Estimates, from a fitted model

compound | ML-estimated formation enthalpy [eV atom⁻¹]
Ca1 Cl10 H1 Li3 Sc2 | -2.2
Cl4 Li1 Pr1 | -2.5
CuGe2I4Cl2 | -0.51
NbAl$_{0.9}$Cu$_{1.1}$ | -0.30
H0.1Ag1.9SO4 | -1.1
HfC0.7856S0.1964 | -1.3
Cl3 Cs1 Zn1 | -1.9
EuMo5 | 0.08
P1 Zn1 | -0.30
Eu3PO7 | -3.3
Eu1 I3 [C2/m] | -1.5
BaCe2CuBi2P | -1.1
NdCo₀.₅₉Fe₀.₄₁O₂.₉₈₅ | -2.7
In$_{0.8}$Ga$_{0.2}$P | -0.38
Ga3 Ni1 [P4$_{2}$/mnm] | -0.31
In2 Lu1 | -0.49
Y3S3MoF9 | -3.3
Ga1 In4 K1 S8 [F$\bar{4}$3m] | -0.9
As2 Hf1 | -0.9
F4 Se1 | -1.7
O4 Rh2 Sr1 | -1.7
Dy3 O4 | -3.8
Gd1 Ge1 K1 O4 | -2.8
H1 O2 Y1 | -2.9